- orthorhombic La₂CoC₁₀ (Pbam): ML-DFT (r2SCAN) bulk modulus B0 141 GPa